melt-quenched amorphous Se-S-Sb (23 at.% S and 14 at.% Sb, balance Se) / ML-r2SCAN+rVV10 (remark: a learned potential made the glass) / mass density (ρ): 4.11 g/cc
melt-quenched amorphous Se-As-In-Te (28 at.% As, 22 at.% In and 16 at.% Te, balance Se) / ML-r2SCAN+rVV10 (remark: a learned potential made the glass) / mass density (ρ): 5.29 g/cc
melt-quenched amorphous titanium germanium tantalum oxide (Ge/(Ti+Ge+Ta) = 0.21, Ta/(Ti+Ge+Ta) = 0.15) / ML-r2SCAN+rVV10 (remark: a learned potential made the glass) / mass density (ρ): 4.65 g/cc
melt-quenched amorphous silicon niobium zinc tellurium oxide (Nb/(Si+Nb+Zn+Te) = 0.14, Zn/(Si+Nb+Zn+Te) = 0.11, Te/(Si+Nb+Zn+Te) = 0.06) / ML-r2SCAN+rVV10 (remark: a learned potential made the glass) / mass density (ρ): 2.95 g/cc